compound, space group, case, functional, remark, result
Mg₃SrGeN₄, #9, N vacancy, ML-DD-RSH-CAM, further charges may be stable, transition level above valence band (0/-1) 3.7 eV
Al8Zn4SnC3O24, Pmmm, -, ML-r2SCAN+U, -, energy of formation -2.5 eV/atom
V₂TiSrO₈, #12, -, ML-r²SCAN, -, electronic permittivity 4.1
K2Pd(OH)6·2H2O, P21/c, -, ML-HSE, -, predicted band gap 4.0 eV
Ba3SrTe4, Cmmm, -, ML-r2SCAN+rVV10, -, mean electron mass 0.4 m_e
amorphous Al6Se68Si26, -, -, ML-r2SCAN+rVV10, a learned potential made the glass, density 3.4 g/cm³
W14H12F12I2O2, P-1, -, ML-r2SCAN+rVV10, -, mean electron mass 4 m_e
CuAgS, #62, Sc substituting for Cu, ML-r2SCAN with HSE06 band edges, further charges may be stable, transition level above valence band (+1/0) 1.0 eV